A fitted model's guesses for known or invented materials.

1. monolayer SnS on NiSi2(110): ML-r²SCAN+rVV10 with HSE06 band edges (remark: this method failed a lab check) n-type SBH 1.14 eV
2. monolayer SnS contacted by Cr(110): ML-r²SCAN+rVV10 with HSE06 band edges (remark: this method failed a lab check) n-type SBH 0.96 eV
3. monolayer phosphorene contacted by NbC(100): ML-r²SCAN+rVV10 with HSE06 band edges (remark: this method failed a lab check) n-type SBH 0.17 eV
4. monolayer BiOI contacted by Nb2CS2: ML-r²SCAN+rVV10 with HSE06 band edges (remark: this method failed a lab check) n-type SBH 0.89 eV
5. monolayer h-BN on NiSi2(110): ML-r²SCAN+rVV10 with HSE06 band edges (remark: this method failed a lab check) n-type SBH 3.38 eV
6. monolayer MoSSe (Se side down) contacted by Al(111): ML-r²SCAN+rVV10 with HSE06 band edges (remark: this method failed a lab check) n-type SBH 0.68 eV
7. monolayer HfSe2 contacted by Ta(110): ML-r²SCAN+rVV10 with HSE06 band edges (remark: this method failed a lab check) n-type SBH 0.30 eV
8. monolayer PdSe2 contacted by Ta2Se: ML-r²SCAN+rVV10 with HSE06 band edges (remark: this method failed a lab check) n-type SBH 0.60 eV